Output of a DFT surrogate for known or invented materials (not calculations).

Compound & Space group & Method & Remark & ω$_{max}$(Γ) [cm^-1] \\
\hline
tetragonal PbHf$_{4}$O$_{6}$ & P4/mmm & ML-r2SCAN & without LO-TO splitting & 656 \\
monoclinic Mg$_{2}$RhSn$_{2}$ & C2/m & ML-r2SCAN & without LO-TO splitting & 254 \\
cubic Ca$_{2}$TiBaTe$_{5}$ & Pn$\bar{3}$ & ML-r²SCAN+U & without LO-TO splitting & 244 \\
rhombohedral Tm$_{3}$O$_{4}$F & R$\bar{3}$m & ML-r2SCAN & without LO-TO splitting & 606 \\
tetragonal AlPC$_{2}$ & I4/mmm & ML-r2SCAN & without LO-TO splitting & 962 \\
monoclinic Zn$_{3}$H$_{16}$C$_{7}$N$_{2}$O$_{6}$ & Pm & ML-r2SCAN & without LO-TO splitting & 3357 \\
monoclinic Ba$_{2}$Co(TeO$_{3}$)$_{2}$Cl$_{2}$ & P2$_{1}$/c & ML-r²SCAN+U & without LO-TO splitting & 778 \\
rhombohedral Mg$_{2}$InNbS$_{6}$ & R3 & ML-r2SCAN & without LO-TO splitting & 378 \\
trigonal AlGeS$_{3}$ & P$\bar{3}$1m & ML-r²SCAN+rVV10 & without LO-TO splitting & 442 \\
CuRhSnS4 & Imma & ML-r²SCAN+rVV10 & without LO-TO splitting & 389 \\
monoclinic Gd$_{4}$OsCl$_{4}$ & C2/c & ML-HSE06 & without LO-TO splitting & 240 \\
trigonal NeP$_{2}$ & P$\bar{3}$m1 & ML-r²SCAN+rVV10 & without LO-TO splitting & 615 \\
monoclinic Cs$_{2}$Cd$_{3}$I$_{8}$·H$_{2}$O & Cm & ML-r²SCAN+rVV10 & without LO-TO splitting & 3071 \\
Mg16Sc3In2SiS24 & R3 & ML-r2SCAN & without LO-TO splitting & 398 \\
orthorhombic MgZnSb$_{4}$ & F222 & ML-r2SCAN & without LO-TO splitting & 245 \\
rhombohedral ZnInAsS & R3m & ML-r²SCANh & without LO-TO splitting & 288 \\
NbCoB & Pnma & ML-r2SCAN & without LO-TO splitting & 590 \\
cubic HfTi$_{16}$Ge$_{9}$Bi$_{4}$ & I$\bar{4}$3d & ML-r2SCAN & without LO-TO splitting & 317 \\
monoclinic Ca$_{2}$Cd$_{6}$Br$_{15}$O$_{8}$F$_{5}$ & Pm & ML-r2SCAN & without LO-TO splitting & 1274 \\
orthorhombic ZnIn$_{3}$SiN$_{5}$ & P222$_{1}$ & ML-r2SCAN & without LO-TO splitting & 817 \\
hexagonal Be$_{4}$MoO$_{7}$ & P6$_{3}$mc & ML-r2SCAN & without LO-TO splitting & 995 \\
tetragonal TeSnP$_{2}$ & I$\bar{4}$2d & ML-r2SCAN & without LO-TO splitting & 380 \\
rhombohedral NiIn$_{2}$TiO$_{6}$ & R3 & ML-r2SCAN & without LO-TO splitting & 675 \\
monoclinic CoNbF$_{6}$ & Pc & ML-r²SCAN+U & without LO-TO splitting & 651 \\